Machine-learning estimates for real and hypothetical materials

When amorphous Sn4Se96 is calculated with ML-r2SCAN+rVV10 (remark: a learned potential made the glass), the mass density ρm is 4.3 g/cm3.